{"formula": "amorphous As26Ge26Te48", "xc": "ML-r2SCAN+rVV10", "remark": "a learned potential made the glass", "formation energy [eV/atom]": 0.08}